These calculated values have been blurred a little, so none is exact

| Formula | Space group | Case | Functional | Remark | Result |
|---|---|---|---|---|---|
| β-Ga2O3 | - | Li on Ga's site next to Ti on Ga's site | approximate HSE06 | - | binding energy when E_F lies at the host's own trapped hole's level -0.22 eV |
| monoclinic HfO2 | - | S_O substitutional defect and substitutional Lu on the Hf site side by side | approximate HSE06 | a level of Lu_Hf–S_O may be missing | binding energy evaluated at the conduction band's bottom 0.01 eV |
| α-quartz SiO2 | - | V_O-V_Si pair | approximate HSE06 | v_O–v_Si(-2) may not be converged; v_O–v_Si(-4) may not be converged | transition level above valence band (-2/-4) 7.75 eV |
| α-Al2O3 | R-3c | Cl_O-Si_Al complex | approximate HSE06 | Cl_O–Si_Al(-2) has rearranged away from the named sites; the host may rearrange around Cl_O–Si_Al(-2) | location of ε(-1/-2) above the valence band edge 7.56 eV |
| GaN | P63mc | F_int, q = -1, wurtzite | approximate HSE06 | - | kinetic barrier to long-range diffusion (along [0 0 1]) 2.12 eV |